{"formula": "MgTi3N", "sg": "Cmcm, No. 63", "xc": "ML-r2SCAN", "remark": "probably metallic, and in good metals electrons carry most of the heat", "minimum phonon thermal conductivity [W/(m K)]": 1.39}
{"formula": "Zr2Ir5Sn", "sg": "Pbam", "xc": "ML-r2SCAN", "smallest eigenvalue of the unscreened plasma frequency tensor [eV]": 2.08}
{"formula": "La2Os3Si", "sg": "R-3m, No. 166", "xc": "ML-r2SCAN", "elastic stiffness C44 [GPa]": 26.3}
{"formula": "BiNbMo4O16", "sg": "Pma2, No. 28", "xc": "ML-r2SCANh", "largest local moment [μB]": 0.42}
{"formula": "EuZnSn3", "sg": "I4mm, No. 107", "xc": "ML-r2SCAN", "smallest eigenvalue of the unscreened plasma frequency tensor [eV]": 1.94}
{"formula": "WSO6", "sg": "P-3m1, No. 164", "xc": "ML-r2SCAN+U", "Young's modulus [GPa]": 132}
{"formula": "SrInCuSi", "sg": "Amm2, No. 38", "xc": "ML-r2SCAN", "Young's modulus [GPa]": 83}
{"formula": "Ba2Au6InSi", "sg": "R-3m", "xc": "ML-r2SCAN", "elastic stiffness C44 [GPa]": 21.0}
{"formula": "La2Pt4AlBi3", "sg": "P-4m2, No. 115", "xc": "ML-r2SCAN", "Young's modulus [GPa]": 52}
{"formula": "RaFePClO7", "sg": "P-1, No. 2", "xc": "ML-r2SCAN+U", "vibrational free energy F_vib at T = 100 K [meV/atom]": 75.8}
{"formula": "Mo3CoAl3Sb2", "sg": "P-62m", "xc": "ML-r2SCAN", "crystal binding energy relative to isolated atoms [eV/atom]": 4.24}
{"formula": "Fe2TiSi3", "sg": "P21/m", "xc": "ML-r2SCAN+rVV10", "Debye temperature [K]": 632}
{"formula": "Ta2MoCo", "sg": "P4/mmm, No. 123", "xc": "ML-r2SCAN", "DOS spin polarization at EF [%]": 43}
{"formula": "HfGeS4", "sg": "Cmc21, No. 36", "xc": "ML-r2SCAN+rVV10", "vibrational free energy F_vib at T = 298 K [meV/atom]": 0}
{"formula": "ZrTi2O6", "sg": "P-31c", "xc": "ML-r2SCAN+U", "dE_g/dP [meV/GPa]": 10}
{"formula": "Sc5Sn", "sg": "P-62m, No. 189", "xc": "ML-r2SCAN", "√⟨v_F²⟩ [×10⁵ m/s]": 2.65}
{"formula": "Ra3S", "sg": "R-3m, No. 166", "xc": "ML-r2SCAN+rVV10", "crystal density [g/cc]": 5.30}
{"formula": "ErPd2Ge", "sg": "P-1, No. 2", "xc": "ML-r2SCAN", "elastic stiffness C12 [GPa]": 100}
{"formula": "Cd3GaSbTeSe3S", "sg": "P-1, No. 2", "xc": "ML-r2SCAN+rVV10 and r2SCAN", "strongest infrared line wavenumber [cm-1]": 240}
{"formula": "Ni2InSiSe4", "sg": "P63/mmc", "xc": "ML-r2SCAN", "volume-normalised absorption cross-section of a small spherical particle in water over 700–1350 nm [μm²/μm³]": 6.93}
{"formula": "ZnMn6O7", "sg": "R3, No. 146", "xc": "ML-r2SCAN", "vibrational free energy F_vib at T = 298 K [meV/atom]": 20}
{"formula": "La4LiSe2S", "sg": "P2/m, No. 10", "xc": "ML-r2SCAN+rVV10", "elastic stiffness C33 [GPa]": 84}
{"formula": "BaO2VAs", "sg": "I4mm, No. 107", "xc": "ML-r2SCAN", "elastic stiffness C66 [GPa]": 65.5}
{"formula": "BaCa(SO4)2", "sg": "R-3, No. 148", "xc": "ML-r2SCAN", "universal anisotropy index A^U": 0.79}
{"formula": "SrCu2AsP", "sg": "I4mm, No. 107", "xc": "ML-r2SCAN", "largest gap in the vibrational density of states (VDOS) [cm-1]": 21}
{"formula": "BaPdSe", "sg": "Cmcm, No. 63", "case": "at 300 K", "xc": "ML-r2SCAN", "median mean free path of heat-carrying phonons [nm]": 8.3}
{"formula": "Mn7P4", "sg": "P-6m2, No. 187", "xc": "ML-r2SCAN", "ħω_p,min [eV]": 1.72}
{"formula": "Th3Pd2Sc3", "sg": "P-62m, No. 189", "xc": "ML-r2SCAN", "estimated band gap including spin-orbit coupling [eV]": 0.00}
{"formula": "Ca2LaZnGa4Rh2", "sg": "Cm, No. 8", "xc": "ML-r2SCAN", "reflectivity for light of wavelength 633 nm [%]": 56.9}
{"formula": "SmRuSb", "sg": "Pnma", "xc": "ML-r2SCAN", "ħω_p,min [eV]": 1.90}
{"formula": "PdV2Se2S4", "sg": "C2/m, No. 12", "xc": "ML-r2SCAN+rVV10", "percentage of solar radiation absorbed by an opaque slab [%]": 58.4}
{"formula": "KCaMgFeSi4O12", "sg": "C2", "xc": "ML-r2SCAN+U", "density of states effective mass of holes [m₀]": 10.1}